Surrogate-model predictions

## bcc W(111)/KF(100) junction
ML-r2SCAN+rVV10 results
remark: this method failed a lab check: work of separation
W_sep: 0.7 J/m2

## AlB2-type YSi2(10-11)/tetragonal ZrO2(001) junction
ML-r2SCAN+rVV10 results
remark: this method failed a lab check: work of separation
W_sep: 0.98 J/m2